# Output of a DFT surrogate for materials that may not exist

| compound | symmetry | system | theory | enthalpy of solution from the pure element [eV] |
|---|---|---|---|---|
| Bi | P63/mmc | dilute Y solute | ML-r²SCAN | -1.09 |
| Ir | Fm-3m | dilute Se solute | ML-r²SCAN | 2.83 |